Estimated by a model fitted to DFT

We ran ML-r2SCAN+rVV10 on rock-salt NaI(110) with a tetragonal Nb3B2(100) overlayer (remark: this method failed a lab check: work of separation) and found that its W_sep is 1.1 J m⁻².

When hexagonal WN(0001) with a tetragonal FePt(100) overlayer is calculated with ML-r2SCAN+rVV10, the W_sep is 5.1 J m⁻².

We ran ML-r2SCAN+rVV10 on orthorhombic Pt2Ge3(201) with a tetragonal Ta2Se(001) overlayer and found that its W_sep is 0.7 J m⁻².

When monoclinic Ga2Se3(010) with a cubic GaN(110) overlayer is calculated with ML-r2SCAN+rVV10, the W_sep is 0.9 J m⁻².